These notes report only estimates from a machine-learned model of what the named methods would give, not calculations or measurements. Some random noise has been added.

When a complex of a single C interstitial and substitutional Se on the O site at nearest-neighbour separation in ZrSiO4 is treated with ML-estimated HSE06, the pair dissociation energy (energy needed to split the neutral pair into isolated neutral defects) is about 0.16 eV.
The ML-estimated HSE06 data give the neutral-pair binding energy (positive when the pair is more stable than its separate neutral parts) for a defect pair in monolayer WSe2 with Nb at a site normally held by W next to the Zr_W substitutional defect as 0.6 eV.
Going by ML-estimated HSE06, the neutral-pair binding energy (positive when the pair is more stable than its separate neutral parts) for substitutional Ag on the Ga site as a nearest neighbour of one Se atom in place of a host As atom in zinc-blende GaAs should be 2.0 eV.
In the ML-estimated HSE06 description of interstitial Co adjacent to a single Pt atom replacing Sr in SrTiO3 (I4/mcm) (remark: all defects neutral), the defect-pair binding energy is about 1.9 eV.
ML-estimated HSE06 predicts the neutral-pair binding energy for a defect pair in Si3N4 with one As atom in place of a host N atom next to the Na interstitial to be 0.6 eV.
With the ML-estimated HSE06 functional, the binding energy (cost of moving the two defects far apart, all species neutral) for a single Hf atom replacing Ti with the Mo interstitial as its nearest neighbour in rutile TiO2 works out to about 0.87 eV.
Based on ML-estimated HSE06, the neutral-state binding energy for the 1NN complex of the Ca-on-Zn substitution with an empty O lattice site in wurtzite ZnO is estimated at about 0.08 eV.
For the pair binding energy (neutral charge states, negative if unbound) of substitutional Ag on the Ga site directly beside Au at an interstitial site in zinc-blende GaAs, ML-estimated HSE06 yields 1.3 eV.
With exchange and correlation described by ML-estimated HSE06, the pairwise binding energy for a pair of adjacent defects in CaF2 comprising the Cr_i defect and Ag at a site normally held by Ca (remark: all defects neutral) is 7.84 eV.
The ML-estimated HSE06 defect-pair binding energy (all species neutral, positive for attraction) for one O atom in an interstitial position next to an interstitial Sc atom in rutile SnO2 is 2.0 eV.
For a single Al atom replacing W as a nearest neighbour of a vacancy on the W sublattice in bulk 2H-WSe2, we find the ML-estimated HSE06 pair binding strength (energy by which the neutral pair lies below its separate neutral constituents) to be about 0.1 eV.
Density functional theory with ML-estimated HSE06 puts the defect-pair binding energy (all species neutral, positive for attraction) for the Te-on-O substitution and Cl substituting for O in adjacent positions in the β-Ga2O3 lattice at -1.1 eV.
ML-estimated HSE06 | a single Na interstitial with Pd at an interstitial site as its nearest neighbour in polar orthorhombic HfO2 | binding energy (cost of moving the two defects far apart, all species neutral) | 1.56 eV
The ML-estimated HSE06 functional places the binding energy (drop in energy from two distant neutral defects to one neutral pair) for the Ni_i defect with an interstitial Fe atom as its nearest neighbour in wurtzite GaN at 2.7 eV.
If ML-estimated HSE06 is used for an empty Al lattice site immediately neighbouring Li substituting for Al in AlAs, the resulting pairing energy (isolated neutral defects minus neutral pair, positive if bound) is about 0.79 eV.
For the binding energy (energy released when two neutral defects form a neutral pair) of the As-on-W substitution and the Hf interstitial side by side in bulk 2H-WS2, ML-estimated HSE06 yields 1.9 eV.
For the Ni_i defect next to substitutional H on the Se site in bulk 2H-WSe2, the neutral-pair binding energy at the ML-estimated HSE06 level of theory is 1.0 eV.
